Machine-learning estimates, not calculations

Calculations on Zr(0001) on a LaBO3(011) substrate with ML-r²SCAN+rVV10 (remark: this method failed a lab check: work of separation) yield a work of separation of 1.49 J/m².
With ML-r²SCAN+rVV10, we obtain for Nb5B6(010) on a LuVO4(110) substrate (remark: this method failed a lab check: work of separation) a work of separation of 2.24 J/m².
With ML-r²SCAN+rVV10, we obtain for TmIn3(111) on a DyH2(111) substrate a work of separation of 1.6 J/m².
Calculations on BaSb2O6(11-20) on a CsBr(100) substrate with ML-r²SCAN+rVV10 yield a work of separation of 0.59 J/m².
Calculations on P2/c ScTaO4(010) on I4/mmm CsAuCl3(112) with ML-r²SCAN+rVV10 yield a work of separation of 0.36 J/m².
Calculations on SnO(001) on a K3OI(100) substrate with ML-r²SCAN+rVV10 yield a work of separation of 0.44 J/m².
With ML-r²SCAN+rVV10, we obtain for the Cd(0001)/C54-structured TiSi2(111) interface (remark: this method has passed no lab check, and failed one on pairs that react) a work of separation of 1.02 J/m².
With ML-r²SCAN+rVV10, we obtain for P63/mmc AuSn(10-10) on R-3m NaInS2(10-14) (remark: this method failed a lab check: work of separation) a work of separation of 0.48 J/m².
Calculations on Fm-3m Ag(100) on R-3m NaYS2(0001) with ML-r²SCAN+rVV10 (remark: this method failed a lab check: work of separation) yield a work of separation of 0.39 J/m².
With ML-r²SCAN+rVV10, we obtain for ZrTe5(010) on a BaH2(001) substrate (remark: this method failed a lab check: work of separation) a work of separation of 0.36 J/m².
Calculations on ThRh3(100) on a CaCl2(010) substrate with ML-r²SCAN+rVV10 (remark: this method failed a lab check: work of separation) yield a work of separation of 0.91 J/m².
Calculations on ScRh3(110) on a TiAl3(001) substrate with ML-r²SCAN+rVV10 yield a work of separation of 4.77 J/m².